## orthorhombic BiNaTe2 (No. 44)
ML-DFT (r2SCAN) results
high-frequency dielectric constant: 16.0

## triclinic SbW2Se3SBr2Cl (No. 2), (001) slab
ML-DFT (r2SCAN) results
ionization energy: 5.54 eV